amorphous Hf46La34Zr20 oxynitride with 38% N was studied in ML-r²SCAN+rVV10 (remark: a learned potential made the glass), where its density equals 7.61 g/cm³.
Pt6CoFe10CaC2(1-10) surface (P1, triclinic) was studied in ML-r2SCAN, where its work function equals 4.16 eV.